Estimates, from a fitted model

# ML-estimated static dielectric constant ε(0); ML-estimated total thermal conductivity [W/(m K)]; ML-estimated Young's modulus [GPa]; ML-estimated formation enthalpy [eV/atom]; ML-estimated linear thermal expansion coefficient [10⁻⁶/K]
MnFe4O8, 20.5, 6.8, 188, -1.75, 9.3
ScTiVO6, 22.6, 3.89, 146, -3.09, 6.2
monoclinic K3MoAsO7 (#11), 7.9, 1.40, 43.3, -2.03, 27.7
RbTi2YO6, 233, 2.37, 205, -3.32, 10.1
NbSnBiO6, 53, 2.17, 163, -2.11, 5.8
Ba3CuPtO6, 13.6, 1.40, 114, -2.09, 12.1
NaZnAsO4, 6.7, 2.69, 56, -1.84, 12.7
Ba8Ge2As2Pd2O13, 14.0, 1.30, 93, -2.43, 13.4
Cs3NdB2O6, 9.6, 1.06, 46.7, -2.69, 17.6
Sr0.9Ca0.1F2, 6.9, 4.08, 88, -4.22, 20.2
Ca2Sr3Ta4O15, 35.0, 1.43, 185, -3.31, 10.6
Bi0.15Y0.85VO4, 14.0, 5.1, 124, -3.00, 4.8
DyCo2H6ClO11, 7.7, 1.64, 69, -1.35, 18.4
Pmmn NaP2O5, 5.7, 2.87, 62, -2.43, 20.1
Be0.41Mg0.59O, 9.1, 20.8, 291, -3.11, 9.5
Nd3Si3BiS12, 16.5, 0.81, 63, -1.41, 11.1